Output of a DFT surrogate for known or invented materials (not simulated directly)

Mg9As14P2Pt14 in P-1 was studied in ML-DFT (r2SCAN), where its C12 equals 89 GPa.

Within ML-DFT (r2SCAN), Ca2Au2SnP in P3m1 is found to have a C12 of 76 GPa.

Ir₁₀GdRb₂O₇ in Pmm2 was studied in ML-DFT (r2SCAN), where its C12 equals 79 GPa.

Pt₂AsTe in P6̄m2 was studied in ML-DFT (r2SCAN), where its C12 equals 125 GPa.

Ca2Ti2Fe4CoSi3 in Cm was studied in ML-DFT (r2SCAN), where its C12 equals 56 GPa.

Cu2CdSnTe4 in I-42m was studied in ML-r2SCAN+rVV10, where its C12 equals 44 GPa.

ErCaTe₂F in P4/nmm was studied in ML-r2SCAN+rVV10, where its C12 equals 47 GPa.

Rh₂CaRaN₂ in P4̄m2 was studied in ML-DFT (r2SCAN), where its C12 equals 46 GPa.

Within ML-DFT (r2SCAN), Ac2Pr9CO21 in C2/c is found to have a C12 of 91 GPa.

Within ML-DFT (r2SCAN), Rh₄Pt₉TiMg₃Er in P4̄m2 is found to have a C12 of 150 GPa.

ZnCoYGe₂ in I4̄m2 was studied in ML-DFT (r2SCAN), where its C12 equals 55 GPa.

CrErTeO₆ in C2 was studied in ML-r2SCAN+U, where its C12 equals 124 GPa.

BiCo₂LaBa₂O₈ in P4̄m2 was studied in ML-r2SCAN+U, where its C12 equals 93 GPa.

RuCr₃V₆Zr₃Hf₃ in Fm3̄m was studied in ML-DFT (r2SCAN), where its C12 equals 81 GPa.

copper(II) tantalate in P2₁/c was studied in ML-DFT (r2SCAN), where its C12 equals 112 GPa.

KNiPSe4 in P42/mnm was studied in ML-r2SCAN+rVV10, where its C12 equals 15 GPa.

AlPd₃La₂Si₄ in P4̄2m was studied in ML-DFT (r2SCAN), where its C12 equals 69 GPa.

Within ML-r2SCAN+rVV10, In₂Mg₂S₅ in P1 is found to have a C12 of 29 GPa.

Within ML-DFT (r2SCAN), TiCrMgS₄ in P6̄m2 is found to have a C12 of 50 GPa.

Within ML-DFT (r2SCAN), Pt₃Sn₉Cu₇Sr₂ in R3m is found to have a C12 of 66 GPa.

C₁₀H₁₁FO₄ in P1̄ was studied in ML-r2SCAN+rVV10, where its C12 equals 9 GPa.

C₁₀H₉FClNO₂ in P2₁ was studied in ML-r2SCAN+rVV10, where its C12 equals 9 GPa.

FeC6N6H4 in P21/c was studied in ML-r2SCAN+rVV10, where its C12 equals 15 GPa.

SnY₂ in Fm3̄m was studied in ML-DFT (r2SCAN), where its C12 equals 38 GPa.